## Zr6MoRu (space group I4/mmm)
ML-DFT (r2SCAN) results
rms Fermi velocity: 3.63 ×10⁵ m/s